Q: What does ML-r²SCAN+U and HSE06 give for K6Ba2Co3F16 (Cmc2_1, #36)?
A: The electronic permittivity is 2.12.